Estimates, from a fitted model

Each compound, then its ML-estimated Poisson's ratio
Ta0.2Zr0.8Co2 | 0.32
Ga2 Ta1 (Fd-3m, #227) | 0.27
Zr2Ti0.5Ta1.5C3N | 0.21
Eu2 O7 Si2 | 0.31
CeAl0.32Ni4.68 | 0.31
NdCoAl | 0.32
Co2 H2 O5 Si1 | 0.31
SbS0.4O0.6 (P63/mmc, #194) | 0.25
Au2 B1 | 0.39
Hf2 S7 Sm2 | 0.28
Gd6Sn2O11 | 0.31
La0.96Y0.04 | 0.28
Ca2 O6 Pd1 Te1 | 0.30
Ni3 O12 Sc2 Si3 | 0.28
Tm0.7Sc0.3S | 0.28
K0.18Rb0.82Cl | 0.28